Estimated by a model fitted to DFT

Compound  Symmetry  Case  Method  Result
4H-SiC  -  F_{C}-Al_{Si} pair  ML-HSE06 hybrid DFT  binding energy of the complex ((Al_{Si}–F_{C})⁰ from Al_{Si}¹⁻ + F_{C}¹⁺, positive means attraction) 1.39 eV
alpha-quartz SiO₂  No. 154  Kᵢ-Sr_{Si} pair  surrogate HSE06 hybrid DFT  binding energy of the complex (EF at the CBM, positive means attraction) 0.31 eV